Estimated by a model fitted to DFT

* orthorhombic HfO2 (space group Pca21, No. 29), Re_Hf-Sc_Hf pair: estimated DFT-HSE06 (remark: shallow levels aren't counted) transition level above valence band (-5/-6) 5.77 eV
* 4H-SiC (space group P63mc, No. 186), Mg_Si-Fe_i pair: surrogate DFT-HSE06 binding energy (positive if they attract) (Mg_Si(0) + Fe_i(+2) → Mg_Si–Fe_i(+2)) 1.48 eV
* α-Al2O3, S_O-Sn_Al pair: surrogate DFT-HSE06 binding energy (positive if they attract) (S_O(0) + Sn_Al(-1) → S_O–Sn_Al(-1)) 0.58 eV